Estimates for ideal, clean interfaces

Q: What does ML-predicted r2SCAN+rVV10 give for Mg(0001) in contact with Sc-terminated ScB2(11−21) (remark: this method has passed no lab check, and failed one on pairs that react)?
A: The work of interfacial separation per unit area is 1.42 J/m².

Q: What does ML-predicted r2SCAN+rVV10 give for Pt2Si(112) (I4/mmm) deposited on V3Ge(110) (Pm-3n)?
A: The interface separation energy is 4.62 J/m².